Estimates, from a fitted model

# ML-estimated elastic constant C12 [GPa]; ML-estimated point of fusion [kelvin]; ML-estimated Debye temperature θ_D [kelvin]; ML-estimated H_V [GPa]; ML-estimated highest optical mode frequency [cm⁻¹]
C$_{0.95}$Sn$_{0.05}$ is 117 1906 1212 55 1469
KLi$_{3}$MgH$_{6}$ is 13.1 817 613 2.75 1243
MgZr2Ir2 is 130 1810 239 7.3 286
GaFeAgSb2S6 is 27.9 969 238 1.90 377
Ca2NI is 34.6 1654 309 3.59 424
Fe$_{3.3}$Sn$_{0.92}$In$_{0.08}$ [P6$_{3}$/mmc] is 85 1387 317 4.14 279
BaTbTiFeO6 is 118 1898 460 7.8 757
Cr$_{0.1}$V$_{0.9}$Si$_{2}$ is 58 1856 765 11.8 452
Zr$_{0.91}$Cd$_{0.09}$S$_{2}$ [P4$_{2}$/nmc] is 38.2 1589 280 3.10 368
Rb2LiBiCl6 is 12.2 788 180 0.69 295
PbMg$_{0.28}$Nb$_{0.72}$O$_{3}$ is 73 1459 335 5.4 816
Mg$_{0.9}$Pb$_{0.1}$ is 23.0 811 291 1.37 268
MoS$_{1.9}$Se$_{0.1}$ is 63 1535 313 5.4 467
YGa$_{6}$Fe$_{6}$Rh is 73 1354 373 7.4 310
CrS0.99Se0.01 is 57 1713 344 3.47 321
Fe2.2Al0.8O4 is 147 1761 579 9.9 728